Sc2TeSe2 (space group Immm) was studied in ML-r²SCAN+rVV10, where its ΔE_f equals -1.8 eV per atom.